V$_2$Os$_3$Co (#194) was studied in ML-DFT (r2SCAN), where its unscreened plasma energy of free electrons equals 3.20 eV.

RuO$_2$(110) deposited on Mg$_3$P$_2$(110) was studied in ML-r²SCAN+rVV10, where its shortest distance across equals 1.87 Å.

Within ML-DFT (r2SCAN), GaF3 (Cmcm) (at 300 K) is found to have an isochoric heat capacity of 2.70 MJ/(m³ K).

Ti$_4$FeB$_2$ (#63) was studied in ML-DFT (r2SCAN), where its magnetisation equals 0.021 T.